In place of calculations or measurements, all entries below give a machine-learned model's estimate of what the named method would yield. Some random noise has been added.

The ML-predicted DFT-HSE06 data give the binding energy (positive if they attract) (between neutral defects) for aluminum in an interstitial position complexed with copper in an interstitial position (Al_i–Cu_i) in GaN as 0.79 eV.
In ML-predicted DFT-r2SCAN, the segregation energy (energy change on moving the dopant from inside the semiconductor to its most stable interface site) associated with the Bi_Si substitutional defect at the Si(100) face beneath a layer of a-Sc0.8Y0.2O1.5 (remark: an idealized interface; a learned potential made the glass) is -0.5 eV.
System: a Pd substitutional on Ge neighboring an interstitial Cu atom (Pd_Ge–Cu_i) in zinc-blende Si0.5Ge0.5 (F-43m, ordered mixed crystal); functional: ML-predicted DFT-HSE06; complex binding energy for neutral pair from neutral constituents (energy released on pairing): about 1.4 eV.
Going by ML-predicted DFT-r2SCAN, the segregation energy per dopant atom for a single B atom replacing Si at the buried interface of Sr-covered SiGe(100) (remark: an idealized interface) should be -0.5 eV.
In the ML-predicted DFT-HSE06 description of substitutional Al on the Te site adjacent to a single vanadium adatom in single-layer MoTe2 (remark: all defects neutral), the defect-defect binding energy is about 1.3 eV.
The table lists the ML-predicted DFT-HSE06 E_bind (neutral pair from neutral constituents, positive if bound) for Co on Si's site next to O on Si's site in zinc-blende SiGe (F-43m, an ordered alloy) as 1.20 eV.
Checked the ML-predicted DFT-r2SCAN minimum segregation energy (interface minus semiconductor interior, at the most favourable site) for an interstitial F atom at the plane of contact between La (fcc) and Si(110) (remark: an idealized interface) and got about -3.2 eV.
Our ML-predicted DFT-HSE06 estimate of the binding energy for neutral pair from neutral constituents (energy released on pairing) for the fluorine-sulfur pair (F$_{i}$–S$_{O}$) in wurtzite ZnO (P6$_{3}$mc) is 0.0 eV.
In the ML-predicted DFT-HSE06 description of the Cl_Ge–Al_Ge pair in germanium, the binding energy (positive if they attract) (between neutral defects) is about 1.2 eV.
For a layer of NiAl(110) on a substrate of YOF(0001) with F at 4.0 atoms per nm² sandwiched between them (remark: not checked against measurements), ML-predicted DFT-r2SCAN gives the impurity-modified work of separation as 0.58 J m-2.
With the ML-predicted DFT-HSE06 functional, the association energy for neutral defects (positive = bound) for an As substitutional on P next to the Hf interstitial in gallium phosphide works out to 0.54 eV.
For Ca(111) on TiSi(210) with B at an areal density of 2.1 nm^-2 where the two meet (remark: this method has passed no lab check, and failed one on pairs that react), we find the ML-predicted r2SCAN+rVV10 relaxed separation energy per unit area to be about 2.17 J m-2.
At the ML-predicted DFT-HSE06 level, the pair binding energy (neutral pair from neutral constituents, positive = bound) for Zn<sub>i</sub>–Co<sub>Mg</sub> in MgO is 4.10 eV.
Question: For the Cr/Si(100) interface with substitutional Zn on the Si site (remark: an idealized interface), what is the bulk-to-interface segregation energy in ML-predicted DFT-r2SCAN? Answer: -2.1 eV.
ML-predicted DFT-r2SCAN | P at a site normally held by Si at the interface that Si(111) forms with TaRu (remark: an idealized interface) | dopant segregation energy | -1.08 eV
The short answer is that the ML-predicted DFT-HSE06 pair binding energy for neutral defects (isolated defects minus complex) for Cd on B's site next to In on B's site in h-BN (P63/mmc) is 0.8 eV.
